Source of all values: a machine-learned model estimating the named method's output, not calculations or measurements. Some random noise has been added.

The ML-predicted DFT (r2SCAN) prediction for the minimum segregation energy (interface minus semiconductor interior, at the most favourable site) of a single aluminum atom replacing Si sitting between the Mo3Ge film and the Si(001) surface (remark: an idealized interface) is -1.3 eV.
The ML-predicted hybrid DFT (HSE06) result for the complex binding energy (positive means attraction) for neutral defects of Cu on the Zn site next to Bi on the Zn site in TeZn is about 2.12 eV.
This section concerns the Sc-P pair (Sc_Si–P_Ge) in zincblende Si0.5Ge0.5 (F-43m, no. 216, alloy with ordered site occupancy), whose binding energy (positive if they attract) (between neutral defects) in ML-predicted hybrid DFT (HSE06) is about 2.09 eV.
Result for the (Al_{i}–Fe_{i}) defect complex in Ge, ML-predicted hybrid DFT (HSE06) level, E_bind (neutral defects, isolated defects minus complex): 1.8 eV.
Q: What is the ML-predicted hybrid DFT (HSE06) binding energy (positive if they attract) (between neutral defects) for a vacancy of Si next to Co on Ge's site in zinc-blende SiGe (F-43m, an ordered alloy)? A: 1.72 eV.
The ML-predicted hybrid DFT (HSE06) functional places the binding energy (positive if bound) for neutral pair from neutral constituents for a nearest-neighbor Mn$_{\mathrm{In}}$–O$_{\mathrm{P}}$ pair in indium phosphide at about -0.3 eV.
